O dissolved in Ru at 850 K by ML-r²SCAN → free energy of segregation to grain boundaries -1.41 eV
β-Al0.5In0.25Ga1.25O3/β-Al0.75In0.25GaO3 on β-AlIn0.25Ga0.75O3(010) by an ML model of a dielectric-dependent hybrid+SOC (remark: this method failed a lab check) → electron barrier from the first layer into the second 0.30 eV
RbScO2 (R-3m), (10-11) surface, from the bulk band edges by ML-HSE → ionization energy 3.30 eV
H-terminated diamond(100) covered by WB2 by ML-r²SCAN → interface energy 2.78 J/m²
Ir6TaHf (Fm-3m), (1 0 0)-oriented surface by ML-RPBE → adsorption energy of H by RPBE -0.70 eV
amorphous As13Mg16S71 by an ML model of a learned potential → density 2.45 g/cm³
In0.8125Al0.1875As0.5P0.5/GaAs0.25Sb0.75 on GaSb(001) by ML-HSE06+SOC (remark: this method failed a lab check) → electron barrier from the first layer into the second 0.13 eV
YLi2RbCl6 (R-3) by ML-r²SCAN+rVV10 → mean electron mass 4.9 m_e
InxAl1−xAs (x = 0.5)/InAs interface, coherently strained to (001)-oriented In0.375Al0.625As by ML-HSE06+SOC (remark: this method failed a lab check) → electron barrier from the first layer into the second -0.72 eV
melt-quenched amorphous S-Mg-Te (28 at.% Mg and 26 at.% Te, balance S) by ML-r²SCAN+rVV10 (remark: a learned potential made the glass) → Young's modulus 34.1 GPa
AgCuP2S6 (C2/c), U on Cu's site by ML-HSE (remark: further charges may be stable) → transition level above valence band (0/-1) 1.90 eV
Al2Fe2Se5 (Cm), (1 1 2)-oriented surface by ML-r²SCAN+rVV10 → ionization energy 5.09 eV
AlPtTm (Pnma) by ML-r²SCAN → energy of formation -1.29 eV/atom
melt-quenched amorphous Te-Sb-Ge (11 at.% Sb and 9 at.% Ge, balance Te) by ML-r²SCAN+rVV10 (remark: a learned potential made the glass) → formation energy 0.08 eV/atom
plumbous oxide (PbO) (Pbcm), F_O by ML-HSE (remark: further charges may be stable) → transition level above valence band (+1/0) 2.97 eV
NiCaBr4 (C2/m) by ML-r²SCAN+U+rVV10 and HSE06 → electronic permittivity 3.60
RhRuPd4CoMn (F-43m) by ML-r²SCAN → energy of formation -0.01 eV/atom
Pd9Nb2Sb (P4/mmm) by ML-r²SCAN → plasma frequency 2.69 eV
rutile RuO2(100) grown on monoclinic MgWO4(110) by ML-r²SCAN+rVV10 (remark: this method failed a lab check) → work of separation 1.11 J/m²
AISe (AgInSe2) (P4/mmm), (2 1 1)-oriented surface by ML-r²SCAN → work function 5.13 eV
Mn2SiSe5 (P-1) by ML-r²SCAN+rVV10 → predicted band gap 0.04 eV
Pnma NiSi(111) on F-43m BAs(110) by ML-r²SCAN+rVV10 with HSE06 band edges (remark: this method failed a lab check) → electron barrier 1.46 eV
CoSrP2O7 (P21/c) by ML-r²SCAN+U and HSE06 → static permittivity 7.2
SnZr2Sb3 (P-4m2), (0 0 1)-oriented surface by ML-r²SCAN → surface energy 0.71 J/m2